| Compound | Space group | System | Method | Remark | E_CBM - E(0/−) [eV] |
|---|---|---|---|---|---|
| Y2WO6 | P212121 | Ti on W's site | ML-r2SCAN with HSE06 band edges | further charges may be stable | 3.60 |
| monoclinic CuGe₂S₄ | P2/m, monoclinic | vacant sulfur site | ML-DD-RSH-CAM | further charges may be stable | 0.44 |
| orthorhombic Li₅AlO₄ | Pbca, orthorhombic | magnesium at the lithium position | ML-r2SCAN with HSE06 band edges | further charges may be stable | 0.19 |
| monoclinic AgBO₂ | Cc, monoclinic | platinum at the boron position | ML-r2SCAN with HSE06 band edges | further charges may be stable | 1.70 |
| monoclinic CsTeSe₃ | P2₁/c, monoclinic | arsenic at the selenium position | ML-HSE06 hybrid DFT | further charges may be stable | 1.00 |
| cubic Li₃PaO₄ | I4̄3m, cubic | protactinium interstitial | ML-r2SCAN with HSE06 band edges | further charges may be stable | 0.79 |
| cubic In₇AlP₈ | I4̄3m, cubic | phosphorus interstitial | ML-r2SCAN with HSE06 band edges | further charges may be stable | 0.57 |
| ZnPdF6 | R-3 | interstitial H | ML-r2SCAN with HSE06 band edges | further charges may be stable | 0.35 |
| orthorhombic MgSnAsP | I2₁2₁2₁, orthorhombic | chromium at the tin position | ML-r2SCAN+rVV10 with HSE06 band edges | further charges may be stable | 0.75 |
| monoclinic Cu₆Zn₃Sn₃Se₄S₈ | Cm, monoclinic | vanadium at the tin position | ML-HSE06 hybrid DFT | further charges may be stable | 0.49 |
| SnO2 | Pbcn | N on O's site | ML-HSE06 hybrid DFT | further charges may be stable | 0.30 |
| orthorhombic Li₆NI₃ | Ibca, orthorhombic | vacant iodine site | ML-DD-RSH-CAM | further charges may be stable | 0.96 |
| orthorhombic Y₂Se₃ | Fddd, orthorhombic | silver at the yttrium position | ML-HSE06 hybrid DFT | further charges may be stable | 1.57 |
| monoclinic Ag₂Al₂SeS₃ | C2, monoclinic | sulfur-on-aluminum antisite | ML-HSE06 hybrid DFT | further charges may be stable | 1.72 |
| tetragonal Ag₂InGaS₄ | I4̄, tetragonal | vacant silver site | ML-DD-RSH-CAM | further charges may be stable | 1.84 |
| AgCd2InS4 | I-42m | Mn on In's site | ML-DD-RSH-CAM | further charges may be stable | 1.24 |
| rhombohedral ZnGaAsS | R3m, rhombohedral | nitrogen at the arsenic position | ML-DD-RSH-CAM | further charges may be stable | 0.23 |
| BaSe2F10 | C2/c | interstitial F | ML-DD-RSH-CAM | further charges may be stable | 4.41 |
| cubic TaRuSb | F4̄3m, cubic | vacant tantalum site | ML-r2SCAN with HSE06 band edges | further charges may be stable | 0.57 |
| rhombohedral In₂AsP | R3m, rhombohedral | magnesium at the indium position | ML-DD-RSH-CAM | further charges may be stable | 0.84 |
| monoclinic Ga₂S₃ | Cc, monoclinic | magnesium at the gallium position | ML-HSE06 hybrid DFT | further charges may be stable | 2.24 |
| monoclinic RhSbAs | P2₁/c, monoclinic | oxygen at the arsenic position | ML-HSE06 hybrid DFT | further charges may be stable | 0.24 |
| hexagonal Tb₃CaSiSe₇ | P6₃, hexagonal | lithium at the calcium position | ML-r2SCAN with HSE06 band edges | further charges may be stable; 4f levels left out | 1.68 |
| Sm2Ti2O5S2 | I4/mmm | Al on Ti's site | ML-r2SCAN with HSE06 band edges | further charges may be stable; 4f levels left out | 1.94 |
| monoclinic Rb₂ZnI₄ | P2₁/m, monoclinic | vacant iodine site | ML-HSE06 hybrid DFT | further charges may be stable | 1.28 |
| monoclinic Ca₄Nb₂O₉ | P2₁/c, monoclinic | zirconium at the niobium position | ML-DD-RSH-CAM | further charges may be stable | 4.21 |
| SiS2 | P21/c | F on S's site | ML-HSE06 hybrid DFT | further charges may be stable | 1.23 |
| tetragonal NaIn₃P₂Se₂ | P4̄m2, tetragonal | vacant sodium site | ML-HSE06 hybrid DFT | further charges may be stable | 1.16 |
| double perovskite La₂ZnTiO₆ | - | vacant oxygen site | ML-DD-RSH-CAM | further charges may be stable | 1.01 |
| tetragonal AgMg₂GaTe₄ | I4̄2m, tetragonal | vacant tellurium site | ML-HSE06 hybrid DFT | further charges may be stable | 0.42 |
| monoclinic Al₅BiP₄ | P2₁, monoclinic | aluminum-on-phosphorus antisite | ML-DD-RSH-CAM | further charges may be stable | 0.79 |
| tetragonal Li₈N₂Se | I4₁md, tetragonal | iodine at the selenium position | ML-r2SCAN with HSE06 band edges | further charges may be stable | 0.06 |